Surrogate-model predictions

| Compound | Method | Remark | Result |
|---|---|---|---|
| DyH₂ (110) [Fm-3m] on LiTa₃O₈ (110) [C2/c] | surrogate r²SCAN+rVV10 | this method failed a lab check: work of separation | separation work 1.71 J/m2 |
| PdCoO₂ (0001) [R-3m] on ThOSe (001) [P4/nmm] | surrogate r²SCAN+rVV10 | this method failed a lab check: work of separation | separation work 2.23 J/m2 |
| V₈N (100) [P4₂/mnm] on ZrAl₃ (001) [I4/mmm] | surrogate r²SCAN+rVV10 | - | separation work 4.4 J/m2 |
| Fm-3m TiC(100) on I4/mcm Hf2Si(001) | surrogate r²SCAN+rVV10 | - | separation work 3.54 J/m2 |
| CuAu(101) on NbN(001) (rock salt structure) | surrogate r²SCAN+rVV10 | this method has passed no lab check, and failed one on pairs that react | ideal work of separation (W_sep) 1.83 J/m2 |
| Cd (0001)/KBr (110) (rock salt structure) stack | surrogate r²SCAN+rVV10 | this method failed a lab check: a work of adhesion's change between two substrates | ideal work of separation (W_sep) 0.32 J/m2 |
| Nb₃Te (110) [Pm-3n] on Y₂Ti₂O₇ (110) [Fd-3m] | surrogate r²SCAN+rVV10 | this method failed a lab check: work of separation | separation work 1.67 J/m2 |
| Pm-3m SrHg(100) on P6/mmm LaGa2(10-11) | surrogate r²SCAN+rVV10 | - | separation work 1.66 J/m2 |
| ZrGe₂ (001) [Cmcm] on RbI (100) [Fm-3m] | surrogate r²SCAN+rVV10 | this method failed a lab check: work of separation | separation work 0.4 J/m2 |
| I-42d CuBSe2(101) on P4mm BaTiO3(110) | surrogate r²SCAN+rVV10 | - | separation work 1.09 J/m2 |
| Cu (001)/Mo₂C (110) (ζ-Fe2N structure) stack | surrogate r²SCAN+rVV10 | this method has passed no lab check, and failed one on pairs that react | ideal work of separation (W_sep) 3.4 J/m2 |
| P63/mmc Ti2GaC(0001) on Fm-3m Cs2TeCl6(100) | surrogate r²SCAN+rVV10 | this method failed a lab check: work of separation | separation work 0.75 J/m2 |
| ZrAl₃ (001) [I4/mmm] on HfO₂ (001) [P4₂/nmc] | surrogate r²SCAN+rVV10 | this method failed a lab check: work of separation | separation work 1.48 J/m2 |
| VN (100) [Fm-3m] on Tb (10-10) [P6₃/mmc] | surrogate r²SCAN+rVV10 | - | separation work 2.82 J/m2 |
| P63/mmc Be(0001) on Fm-3m AgCl(100) | surrogate r²SCAN+rVV10 | this method failed a lab check: work of separation | separation work 1.12 J/m2 |
| Ga (100) [Cmce] on MgPd (110) [Pm-3m] | surrogate r²SCAN+rVV10 | - | separation work 1.99 J/m2 |